# Values estimated by a neural network for known or invented materials (not simulated directly)

With ML-r2SCAN, we obtain for the (10-1) facet of Mn1 O3 Y1 (space group C2/c) an ionization potential (IP) of 5.03 eV.
Calculations on Fe1 H4 K1 N4 O14 (space group P-1) with ML-r2SCAN+U+rVV10 (remark: without LO-TO splitting) yield a maximum zone-center phonon frequency (no LO-TO splitting) of 3306 cm-1.